Estimates, from a fitted model

Ca3Si0.27Ge0.73O (ML-estimated fundamental gap: 0.69 electronvolts)
Bi5BO9 (ML-estimated fundamental gap: 2.6 electronvolts)
KI0.2Br0.8 (ML-estimated fundamental gap: 6.8 electronvolts)
Gd2CaO4 (ML-estimated high-frequency dielectric constant: 3.45)
H9C14IOF3 (ML-estimated volume per atom V₀: 11.27 Å³)
In2Pb (ML-estimated Debye temperature: 110 K)
BaNiSi3 (I4mm, tetragonal) (ML-estimated lattice parameter a: 3.954 ångströms)
InCuGe0.8Si0.2Se4 (ML-estimated fundamental gap: 1.7 electronvolts)
LuNi0.93Co0.07Sb (ML-estimated transverse sound velocity: 2.56 km s⁻¹)
Ge(WO4)2 (ML-estimated static dielectric constant: 10.4)
Sc6H7 (ML-estimated modulus of compression: 100 GPa)
K3CsCr2O8 (ML-estimated highest phonon frequency: 950 cm-1)
Rb2SrO2 (ML-estimated high-frequency dielectric constant: 2.62)
LaMn6Si4Sn4Pd (ML-estimated modulus of compression: 100 GPa)
Sc3C5 (ML-estimated electrical resistivity ρ: 290 μΩ cm)
Gd3C2Cl15 (ML-estimated elastic constant c12: 9 gigapascals)